# Predictions of a model fitted to DFT for known or invented materials

[ML-r2SCAN+rVV10] amorphous Si81Fe19 oxide (remark: a learned potential made the glass): mean bond length = 1.680 Å
[ML-r2SCAN+rVV10] amorphous 49.5PbO–43HfO2–7.5Al2O3 (mol%) (remark: a learned potential made the glass): mean bond length = 2.199 Å
[ML-r2SCAN+rVV10] amorphous Te17Se83 (remark: a learned potential made the glass): mean bond length = 2.454 Å
[ML-r2SCAN+rVV10] amorphous Ge54Sb19Ni27 (remark: a learned potential made the glass): mean bond length = 2.555 Å
[ML-r2SCAN] amorphous Fe63B31Ta6 alloy (remark: a learned potential made the glass): mean bond length = 2.430 Å
[ML-r2SCAN] amorphous Y55Co45 alloy (remark: a learned potential made the glass): mean bond length = 3.152 Å
[ML-r2SCAN] amorphous Fe61Co16B18Si5 alloy (remark: a learned potential made the glass): mean bond length = 2.471 Å
[ML-r2SCAN+rVV10] a-Si0.84Lu0.16O1.257N0.442 (remark: a learned potential made the glass): mean bond length = 1.800 Å
[ML-r2SCAN+rVV10] a-Zr0.93Nb0.07O1.886N0.099 (remark: a learned potential made the glass): mean bond length = 2.129 Å
[ML-r2SCAN+rVV10] a-Sb38Ge28As9Te25 (remark: a learned potential made the glass): mean bond length = 2.723 Å
[ML-r2SCAN+rVV10] amorphous Pb52Nb48 oxide (remark: a learned potential made the glass): mean bond length = 2.233 Å
[ML-r2SCAN+rVV10] amorphous Ba35W33Y32 oxide (remark: a learned potential made the glass): mean bond length = 2.375 Å